However they are worded, all statements below give machine-learned estimates of the named method's results, not calculations or measurements. Some random noise has been added.

System: As on O's site next to S on O's site in HfO2 (Pca21); functional: estimated HSE; binding energy E$_{b}$ for neutral pair from neutral constituents (isolated defects minus complex): 1.1 eV.
The predicted pairing energy (isolated neutral defects minus neutral pair, positive if bound) for a pair of adjacent defects in 1L MoS2 comprising Se on the S sublattice and an adsorbed Cr atom, using estimated HSE, is 0.1 eV.
Next is a silver–vacancy defect pair (Ag<sub>B</sub>–V<sub>N</sub>) in zinc-blende BN, where estimated HSE puts the binding energy (neutral defects, > 0 is attractive) at 8.78 eV.
Going by estimated HSE, the binding energy (energy released on pairing) for neutral pair from neutral constituents for a vacancy of Si next to Ni on Si's site in 4H-SiC (P63mc) should be 1.04 eV.
